* Hf<sub>0.68</sub>Si<sub>0.32</sub>O<sub>1.22</sub>N<sub>0.52</sub> glass: ML-r2SCAN+rVV10 (remark: a learned potential made the glass) energy of formation from the elements -2.8 eV/atom
* c-BN(110) with a RhGa overlayer: ML-r2SCAN with HSE06 band edges (remark: this method failed a lab check) n-type Schottky barrier 2.7 eV